Approximate values: calculated results with some random noise added.

The approximate HSE result for the binding energy (positive if they attract) (between neutral defects) of the complex formed by a Be-for-Ga substitution and a C-for-O substitution (Be_Ga–C_O) in monoclinic gallium sesquioxide is 1.0 eV.
The predicted binding energy (positive if they attract) (between neutral defects) for the complex formed by a B-for-Si substitution and an O interstitial defect (B_Si–O_i) in 4H-carborundum (P63mc) (remark: B_Si–O_i can rearrange into a lower defect), using approximate HSE, is about 2.02 eV.
The approximate HSE data give the binding energy (positive if they attract) (between neutral defects) for the complex formed by a Si-for-Sb substitution and a Ga vacancy defect (Si_Sb–Vac_Ga) in GaSb (gallium(III) antimonide) (remark: Si_Sb–v_Ga can rearrange into a lower defect) as 0.48 eV.
Applied to the complex formed by an As-for-Si substitution and a Ge-for-Si substitution (As_Si–Ge_Si) in alpha-quartz silicon(IV) oxide (P3221), approximate HSE gives the binding energy (positive if they attract) (between neutral defects) as about 0.27 eV.
Approximate HSE puts the binding energy (positive if they attract) (between neutral defects) for the complex formed by a Zr-for-Si substitution and a Na interstitial defect (Zr_Si–Na_i) in α-quartz silicon(IV) oxide at about 1.08 eV.
For the complex formed by a S-for-C substitution and a S-for-C substitution (S_C–S_C) in 4H-carborundum (P63mc), the binding energy (positive if they attract) (between neutral defects) expected from approximate HSE is 0.5 eV.
Checked the approximate HSE binding energy (positive if they attract) (between neutral defects) for S on C's site next to interstitial F in 4H-SiC (P63mc) and got 3.29 eV.
Entry for Hf on Si's site next to a vacancy of Si in beta-Si3N4 (P63/m) (remark: Hf_Si–v_Si(0) can rearrange into a lower defect; the host may rearrange around Hf_Si–v_Si(0); Hf_Si–v_Si can rearrange into a lower defect; v_Si can rearrange into a lower defect): approximate HSE binding energy (positive if they attract) (between neutral defects) = about 2.02 eV.
The approximate HSE value of the binding energy (positive if they attract) (between neutral defects) for Si on Hf's site next to interstitial O in monoclinic HfO2 (P21/c) is about 0.99 eV.
Our approximate HSE estimate of the binding energy (positive if they attract) (between neutral defects) for Cd on Ga's site next to Cd on Ga's site in wurtzite GaN (P63mc) is about 0.05 eV.
